# Output of a DFT surrogate for real and hypothetical materials

| Compound | Symmetry | System | Theory | Remark | Result |
|---|---|---|---|---|---|
| C₁₄H₂₀O₃S | C2, #5 | - | ML-DD-RSH-CAM with spin-orbit coupling | - | predicted band gap 7.40 eV |
| La6Rh3Ir | C2221 | - | ML-r²SCAN+rVV10 | - | predicted band gap 0.00 eV |
| Sr₄Ra₂SbCl₉ | R-3m, #166 | - | ML-r²SCAN+rVV10 | - | m_h 1.74 mₑ |
| amorphous Ta0.9Al0.1O2.4 on InGaAs2 | - | - | ML-r²SCAN with hybrid band edges | a learned potential made the glass; this method failed a lab check | CBO (Ta₀.₉Al₀.₁O₂.₄ − InGaAs₂) 2.07 eV |
| CaRb₃H₅(110) surface | Immm, #71 | - | ML-r²SCAN+rVV10 | - | ionization potential 3.84 eV |
| ω-Hf | - | dilute Pd solute | ML-r²SCAN | - | impurity solution energy relative to its pure element -0.34 eV |
| Ho/AlSb(110) metal-semiconductor junction | - | - | ML-r²SCAN | - | interface energy -1.69 J/m2 |
| Bi₂Tl₃SbSe₆ | C2/m, #12 | - | ML-GW (G0W0 from r²SCAN) | - | predicted band gap 0.58 eV |
| CdDyKTe₃ | Pmma, #51 | - | ML-r²SCAN+rVV10 | without LO-TO splitting | highest optical phonon frequency at Γ 171 cm-1 |
| Pt₉Pd₂Sn₂Hf₂Ca₆ | P4/mmm, #123 | - | ML-r²SCAN | - | formation energy from the elements -0.96 eV/atom |
| Cr₃Ga/GaN(000-1) metal-semiconductor junction | - | - | ML-r²SCAN with HSE06 band edges | this method failed a lab check | n-type SBH 0.99 eV |
| InP–InGaAs (In fraction 0.0625) heterointerface, coherently strained to (001)-oriented GaAs | - | - | ML-HSE06+SOC | this method failed a lab check | VBO (InP − In₀.₀₆₂₅Ga₀.₉₃₇₅As) -0.31 eV |